Estimates only: a machine-learned model predicted what each named method would give, and no value below is a calculation or measurement. Some random noise has been added.

If you need the impurity-modified work of separation for an interface holding 2.8e14 Cl atoms per square centimetre between Pd(001) and YTaO₄(010) (M′-fergusonite structure) (remark: this method failed a lab check: a work of adhesion's change between two substrates), estimated r2SCAN+rVV10 gives 0.60 J m-2.
The predicted binding energy Eb (neutral defects, isolated defects minus complex) for Ag on a lattice site next to Bi on a lattice site (Ag_Si–Bi_Si) in diamond cubic Si, using estimated HSE, is about 1.0 eV.
Property: relaxed interfacial work of separation; system: an overlayer of Cr(110) on TiB(101) (FeB structure) with a sheet density of 2.9e14 C atoms per cm² at the buried interface (remark: this method has passed no lab check, and failed one on pairs that react); estimated r2SCAN+rVV10 value: 3.9 J m-2.
Estimated r²SCAN predicts the best-site segregation energy for a substitutional Te atom at the interface between amorphous Ta₀.₇La₀.₃O₂.₂ and Si(001) (remark: an idealized interface; a learned potential made the glass) to be -2.08 eV.
The estimated r²SCAN functional places the interfacial dopant segregation energy for WC on Ge(111) with one Bi atom in place of a host Ge atom at the interface (remark: an idealized interface) at -0.5 eV.
At the estimated HSE level, the binding energy E_b (energy cost of separating the pair) for neutral pair from neutral constituents for the complex formed by N at an interstitial site and a P vacancy in zinc-blende GaP (#216) is about 5.0 eV.
Applied to a single Sb atom replacing Si in the interfacial region of Zn/SiGe(110) (remark: an idealized interface), estimated r²SCAN gives the interface segregation energy (lowest-energy interface site minus semiconductor bulk site) as about -1.18 eV.
